# ML estimates for materials that may not exist (not simulated directly)

When C$_{16}$H$_{13}$BrN$_{2}$O$_{4}$Ra (No. 2) is calculated with ML-r2SCAN+rVV10, the atomization energy per atom is 5.2 eV/atom.
When AlCuIn (No. 129) is calculated with ML-r²SCAN, the elastic constant C$_{33}$ is 133 GPa.
When Sr$_{2}$IrIn$_{3}$ (No. 194) is calculated with ML-r²SCAN, the spin-orbit-corrected cohesive energy E$_{coh}$ is 3.3 eV/atom.
We ran ML-r2SCAN+U shifted to the HSE06 gap on CoCrS$_{3}$ (No. 148) and found that its refractive index perpendicular to the c axis at 589 nm is 4.6.
When the (101) surface of HgMgS2 (I-42d) (from the bulk band edges) is calculated with ML-HSE06, the electron affinity is 4.7 eV.
When InAgAu$_{2}$Ge$_{2}$ (No. 164) is calculated with ML-r²SCAN (remark: probably metallic, and in good metals electrons carry most of the heat), the κ$_{L}$,min is 0.41 W/mK.
When CsSmP$_{2}$S$_{6}$ (No. 4) is calculated with ML-r²SCAN, the constant-volume specific heat (Cv, 298 K) is 0.40 J/g·K.
When BaCdF$_{5}$ (No. 15) is calculated with ML-r2SCAN+U and HSE06, the maximum IR mode intensity is 383 km/mol.
We ran ML-r²SCAN on Li$_{4}$HfMg$_{2}$Si$_{2}$O$_{10}$ (No. 143) and found that its phonon cutoff frequency is 1035 cm-1.
We ran ML-r²SCAN on NbAg$_{8}$ (No. 139) and found that its lowest plasmon excitation energy is 8 eV.
We ran ML-r²SCAN on La3Pt (I4/mmm) and found that its reflectivity for light of wavelength 650 nm is 68 %.
When Pt9Cu2Ag (P4/mmm) is calculated with ML-r²SCAN, the vibrational Helmholtz energy A$_{vib}$ at 298 K is -41 meV/atom.